A fitted model's guesses for real and hypothetical materials (not simulated directly)

Calculations on Ca1 Ga1 H1 Sn1 (space group P3m1, no. 156) with ML-r2SCAN yield a CBM effective mass of 0.249 m0. With ML-r2SCAN, we obtain for B2 K2 S7 (space group C2/c, no. 15) (remark: without LO-TO splitting) a highest optical phonon frequency at Γ of 776 1/cm. With an ML model of a dielectric-dependent hybrid + SOC, we obtain for a Ca0.5Pb0.5SnO3/NaTa0.5Nb0.5O3 heterostructure (substrate: SrTiO3(001)) (remark: this method failed a lab check) a ΔEv (Ca0.5Pb0.5SnO3 relative to NaTa0.5Nb0.5O3) of 1.04 eV. With ML-r²SCAN+rVV10, we obtain for trigonal Ge2Sb2Te5 (0001) on top of tetragonal SnO2 (100) (remark: this method failed a lab check) a work of interfacial separation of 0.33 J/m2.